Estimates for ideal, clean interfaces

a film of hexagonal NbAu2 (11-20) on tetragonal LaOF (001) was studied in ML-predicted r²SCAN+rVV10 (remark: this method failed a lab check: work of separation), where its work of separation equals 1.29 J/m².
a film of hexagonal YB2 (10-11) on cubic CuI (110) was studied in ML-predicted r²SCAN+rVV10 (remark: this method failed a lab check: work of separation), where its work of separation equals 1.51 J/m².
Fm-3m RbBr(100) on F-43m YPtSb(110) was studied in ML-predicted r²SCAN+rVV10, where its work of separation equals 0.46 J/m².
Within ML-predicted r²SCAN+rVV10, a film of trigonal La2O3 (0001) on cubic K2PtCl6 (111) is found to have a work of separation of 0.77 J/m².
Pm-3m VRh3(111) on I4/mcm Hf2Si(001) was studied in ML-predicted r²SCAN+rVV10, where its work of separation equals 4.9 J/m².
a film of tetragonal V8N (100) on tetragonal InGaAs2 (112) [zincblende (110)] was studied in ML-predicted r²SCAN+rVV10 (remark: this method failed a lab check: work of separation), where its work of separation equals 3.17 J/m².
a CuZn (110)/FeB-type ZrSi (111) stack was studied in ML-predicted r²SCAN+rVV10 (remark: this method has passed no lab check, and failed one on pairs that react), where its work of separation equals 2.68 J/m².
Within ML-predicted r²SCAN+rVV10, a film of trigonal ThCu2P2 (0001) on monoclinic LaNbO4 (22-1) is found to have a work of separation of 0.84 J/m².
Within ML-predicted r²SCAN+rVV10, Fm-3m NaCl(100) on Fm-3m BaTe(100) is found to have a work of separation of 0.27 J/m².
Within ML-predicted r²SCAN+rVV10, a film of cubic TbAs (100) on orthorhombic FeAs2 (010) (remark: this method failed a lab check: work of separation) is found to have a work of separation of 0.79 J/m².
a film of cubic Cr (110) on orthorhombic Sr2PdO3 (001) was studied in ML-predicted r²SCAN+rVV10 (remark: this method failed a lab check: work of separation), where its work of separation equals 1.87 J/m².
a film of cubic K2PdCl6 (110) on cubic SrTiO3 (110) was studied in ML-predicted r²SCAN+rVV10, where its work of separation equals 0.49 J/m².
Within ML-predicted r²SCAN+rVV10, a film of tetragonal MoO2 (101) on rhombohedral Bi4Se3 (0001) is found to have a work of separation of 0.74 J/m².
Within ML-predicted r²SCAN+rVV10, a film of cubic Cs2SnCl6 (110) on cubic Ge (110) is found to have a work of separation of 0.68 J/m².
a film of hexagonal LaCu2 (10-11) on tetragonal BaAu2O4 (100) was studied in ML-predicted r²SCAN+rVV10 (remark: this method failed a lab check: work of separation), where its work of separation equals 4.05 J/m².
a film of orthorhombic BiInO3 (110) on cubic AlAs (100) was studied in ML-predicted r²SCAN+rVV10, where its work of separation equals 2.36 J/m².
R-3m KNdTe2(10-14) on R-3c AlF3(01-12) was studied in ML-predicted r²SCAN+rVV10, where its work of separation equals 0.67 J/m².
a film of cubic Ni (100) on cubic YZn (110) was studied in ML-predicted r²SCAN+rVV10, where its work of separation equals 3.96 J/m².
Within ML-predicted r²SCAN+rVV10, Pbca HfO2(010) on Fm-3m PbSe(111) is found to have a work of separation of 0.54 J/m².
Within ML-predicted r²SCAN+rVV10, a film of cubic YB12 (110) on hexagonal MgB2 (10-11) is found to have a work of separation of 3.21 J/m².
Within ML-predicted r²SCAN+rVV10, a film of monoclinic Ni5Ge3 (110) on monoclinic Ga2O3 (100) (remark: this method failed a lab check: work of separation) is found to have a work of separation of 0.9 J/m².
Within ML-predicted r²SCAN+rVV10, a film of trigonal Ta2C (0001) on hexagonal Ni3N (0001) is found to have a work of separation of 5.64 J/m².
Within ML-predicted r²SCAN+rVV10, Sb(0001) on V2C(110) (ζ-Fe2N structure) (remark: this method has passed no lab check, and failed one on pairs that react) is found to have a work of separation of 2.03 J/m².
Within ML-predicted r²SCAN+rVV10, a film of cubic Ti3AlC (100) on orthorhombic Ag3PS4 (100) (remark: this method failed a lab check: work of separation) is found to have a work of separation of 2.28 J/m².